These calculated values have been blurred a little, so none is exact.

For nitrogen occupying Ge or Si lattice sites at the interface of germanium on (111)-oriented silicon (1.95×10¹⁴ cm⁻²) (remark: another sort of site lies lower), the segregation energy (from the interior of Ge) expected from approximate DFT-r2SCAN is -0.57 eV.
Here the segregation energy (from the interior of Al0.25Ga0.75As) for a substitutional Mn impurity (Al or Ga site) at the Al0.25Ga0.75As/GaAs(001) interface (1.56×10¹⁴ cm⁻²) is given by approximate DFT-r2SCAN as about -0.02 eV.
What does approximate DFT-HSE06 give for the segregation energy (from the interior of Si) of S in place of Ge or Si at the interface of Ge on Si(001) (1.69×10¹⁴ per cm²)? about -0.03 eV.
If approximate DFT-r2SCAN is used for magnesium occupying Ge or Si lattice sites at the interface of germanium on (110)-oriented silicon (0.8×10¹⁴ cm⁻²), the resulting segregation energy (from the interior of Ge) is 0.03 eV.
The predicted segregation energy (from the interior of GaAs) for a substitutional Si impurity (Ga or In site) at the In0.25Ga0.75As/GaAs(001) interface (1.56×10¹⁴ cm⁻²), using approximate DFT-r2SCAN, is about 0.0 eV.
Modelling an interstitial F atom at the GaAs-on-Ge(110) interface (1.46×10¹⁴ cm⁻²) with approximate DFT-r2SCAN, one finds that the segregation energy (from the interior of GaAs) is about -0.11 eV.
Going by approximate DFT-r2SCAN, the segregation energy (from the interior of AlN) for the copper interstitial at the interface between AlN and the GaN(0001) substrate (2.85×10¹⁴ cm⁻²) should be about -0.6 eV.
Applied to a substitutional Sb impurity (As or P site) at the In0.5Al0.5As/InP(001) interface (1.43×10¹⁴ cm⁻²), approximate DFT-HSE06 gives the segregation energy (from the interior of InP) as about -0.1 eV.
Our approximate DFT-r2SCAN estimate of the segregation energy (from the interior of Si0.75Ge0.25) for an interstitial O atom at the Si0.75Ge0.25-on-Si(110) interface (1.19×10¹⁴ cm⁻²) (remark: the alloy is an ordered stand-in) is about -0.08 eV.
Estimated segregation energy (from the interior of Si0.5Ge0.5) for Pb in place of Ge or Si at the interface of Si0.5Ge0.5 on Ge(001) (0.78×10¹⁴ per cm²) (remark: the alloy is an ordered stand-in) (approximate DFT-r2SCAN): -0.1 eV.
Evaluating the segregation energy (from the interior of Si) for tin occupying the silicon site at the interface of GaP grown on (001)-oriented silicon (1.69×10¹⁴ cm⁻²) with approximate DFT-r2SCAN gives about -0.16 eV.
The value we adopt for the approximate DFT-HSE06 segregation energy (from the interior of AlAs) of the fluorine interstitial at the interface between AlAs and the GaAs(001) substrate (1.56×10¹⁴ cm⁻²) is -0.14 eV.
The segregation energy (from the interior of AlN) that approximate DFT-HSE06 assigns to Se in place of N at the interface of AlN on GaN(0001) (2.85×10¹⁴ per cm²) is -0.71 eV.
In approximate DFT-r2SCAN, the segregation energy (from the interior of Ge) associated with boron occupying Ge or Si lattice sites at the interface of germanium on (110)-oriented silicon (0.8×10¹⁴ cm⁻²) is about 0.06 eV.
With approximate DFT-r2SCAN, the segregation energy (from the interior of Si) for the Si0.5Ge0.5/Si(110) heterostructure with an interfacial Ge or Si atom replaced by Sb (0.6×10¹⁴ cm⁻²) (remark: the alloy is an ordered stand-in) is about 0.1 eV.
At the approximate DFT-r2SCAN level, the segregation energy (from the interior of In0.25Ga0.75N) for P incorporated on the N sublattice at the In0.25Ga0.75N-on-GaN(0001) interface (0.71×10¹⁴ cm⁻²) is -0.08 eV.
